Within ML-r2SCAN, tetragonal Ge2MnPdPr (I-4m2) is found to have a Poisson ratio of 0.272.
Within ML-r2SCAN, Co2Pd3 (I4/mmm) is found to have a Poisson ratio of 0.325.
trigonal Ca9N2Sn3 (P-3m1) was studied in ML-r2SCAN, where its Poisson ratio equals 0.223.
Within ML-r2SCAN, tetragonal barium metaniobate (P4/mmm) is found to have a Poisson ratio of 0.288.
Within ML-r²SCAN+rVV10, orthorhombic AlAsGe2O16Ti4 (Cmmm) is found to have a Poisson ratio of 0.261.
Within ML-r2SCAN, tetragonal Ba4PdTa5 (P4/mmm) is found to have a Poisson ratio of 0.293.
Within ML-r2SCAN, tetragonal P4SiSnZn2 (I-4) is found to have a Poisson ratio of 0.245.
Within ML-r2SCAN, SbO (P63/mmc) is found to have a Poisson ratio of 0.347.
orthorhombic BaMg5Zn2 (Immm) was studied in ML-r2SCAN, where its Poisson ratio equals 0.252.
Within ML-r²SCAN+rVV10, Ga4Sb3As (C2) is found to have a Poisson ratio of 0.237.
Within ML-r2SCAN, orthorhombic Bi2Co3Mn3 (P2_12_12_1) is found to have a Poisson ratio of 0.306.
Within ML-r2SCAN, orthorhombic Ga3Ru4Sc (Pmmm) is found to have a Poisson ratio of 0.303.
tetragonal Mg4Pt2Y (P4_2/mnm) was studied in ML-r2SCAN, where its Poisson ratio equals 0.355.
Within ML-r2SCAN, monoclinic Nb4SeV15W5 (Pm) is found to have a Poisson ratio of 0.346.
CuAlTe4 (P2/m) was studied in ML-r²SCAN+rVV10, where its Poisson ratio equals 0.290.
Within ML-r2SCAN, orthorhombic Ca6CuZn5 (Cmmm) is found to have a Poisson ratio of 0.245.
orthorhombic Al2EuNi (Cmcm) was studied in ML-r2SCAN, where its Poisson ratio equals 0.231.
monoclinic Bi2Hg3P4 (C2/m) was studied in ML-r²SCAN+rVV10, where its Poisson ratio equals 0.299.
tetragonal CoHfPt6 (P4/mmm) was studied in ML-r2SCAN, where its Poisson ratio equals 0.322.
Within ML-r²SCAN+rVV10, hexagonal Se2Te6W3Zr (P-6m2) is found to have a Poisson ratio of 0.202.
triclinic O5Sr4Zn (P-1) was studied in ML-r2SCAN, where its Poisson ratio equals 0.279.
Within ML-r2SCAN, tetragonal Ba2InMg4Zn3 (P-4m2) is found to have a Poisson ratio of 0.308.
Within ML-r²SCAN+rVV10, Zn2Ge2Sb3P (C2) is found to have a Poisson ratio of 0.249.
Within ML-r²SCAN+rVV10, C14H9Te2N5S2 (P-1) is found to have a Poisson ratio of 0.298.
Within ML-r2SCAN, monoclinic Cu3O15Sc2W3 (C2/c) is found to have a Poisson ratio of 0.308.
Within ML-r2SCAN, orthorhombic CoFe8SnSr5 (Cmmm) is found to have a Poisson ratio of 0.271.
Within ML-r²SCAN+rVV10, orthorhombic BiGeIn (Pnma) is found to have a Poisson ratio of 0.374.
Within ML-r2SCAN, monoclinic Pd4PtSc (C2/m) is found to have a Poisson ratio of 0.346.
monoclinic AlCuO8P2Rb (P2_1/c) was studied in ML-r2SCAN, where its Poisson ratio equals 0.239.
monoclinic F12HgIrMgRu (C2/m) was studied in ML-r2SCAN, where its Poisson ratio equals 0.292.
tetragonal As2CaCuGa (I-4m2) was studied in ML-r2SCAN, where its Poisson ratio equals 0.356.
Within ML-r2SCAN, monoclinic Bi5S12Sc2 (C2/m) is found to have a Poisson ratio of 0.334.